Machine-learning estimates, not calculations

Diffusion of Si-site N via Si vacancies in 4H-CSi (q=-1) was studied in ML-predicted r2SCAN, where its migration barrier equals 6.31 eV.